## ThCe₃K₄S₈ (space group R3̄m)
ML-r2SCAN+rVV10 results
plasma frequency ωp: 1.13 eV

## La₆Y₆Sc₃Si₆Pt₈ (space group Fmmm)
ML-r2SCAN results
modulus of rigidity (G): 35.3 GPa